Output of a DFT surrogate (not first-principles results)

formula	space group	case	functional	remark	result
monoclinic Al₃In₁₀Ag₃₈	#11	-	ML-r2SCAN	-	cohesive energy with spin-orbit coupling 2.89 eV/atom
orthorhombic RbLiNb₄O₃	#63	-	ML-r2SCAN	-	states at Fermi level 0.303 per eV per atom
monoclinic CrBiC₂N₂O₄	#9	T = 300 K	ML-r²SCAN+U	-	lattice thermal conductivity (c) 2.31 W/(m K)
I41/a NbO2(100) on Pm-3m BaSnO3(110)	-	-	ML-r²SCAN+rVV10 with HSE06 band edges	-	conduction offset (film less substrate) 1.27 eV
CuTaF8	P21/c	-	ML-r²SCAN+SOC	-	conduction spin splitting 0.0 meV
orthorhombic Zn₂MoPdC₈N₈	#63	-	ML-r²SCAN+rVV10	-	largest atomic moment 0.87 μB
monoclinic CaZn₇Al₂Si₂	#12	-	ML-r2SCAN	-	interband ε2 (1.25 eV) 47.3
monoclinic K₃CeY₂Se₆	#12	-	ML-r²SCAN+rVV10	-	distance to the next valence band of its spin 1.778 eV
tetragonal BaMo₄O₈(CrO₄)₂	#121	O vacancy (V(O)), under the most favorable growth conditions for the defect	ML-r²SCAN with HSE06 band edges	further charges may be stable	formation energy with Fermi level at valence band top (charge -1) 5.85 eV
orthorhombic LaCaPt₂Ga₄	#62	-	ML-r2SCAN	-	reflectance (650 nm) 53.4 %
Cs3AlF6	R-3	-	ML-r²SCAN shifted to the HSE06 gap	-	onset of direct absorption at 10 per μm 9.60 eV
orthorhombic Y₂Ni₂Ga	#71	-	ML-r2SCAN	-	Poisson ratio 0.330